Predictions of a model fitted to DFT for materials that may not exist (not first-principles results):

| compound | symmetry | theory | remark | result |
|---|---|---|---|---|
| Cu3Sn4I | P-3m1 | ML-r2SCAN+rVV10 | - | heat of formation 0.0 eV per atom |
| Li (110) on top of BiOCl (001) (matlockite type) | - | ML-r2SCAN+rVV10 | this method failed a lab check | W<sub>sep</sub> 0.8 J m-2 |